crystal, space group, method, r2SCAN gap without SOC [eV]
RbFeSn2F6, R3, ML-DFT (r2SCAN), 2.3
tetragonal NaCa2F5, P42/nbc, ML-DFT (r2SCAN), 7.6
Mg11In6Sb8O34, I41/a, ML-DFT (r2SCAN), 1.7
PbAlF5, C2/c, ML-DFT (r2SCAN), 5.8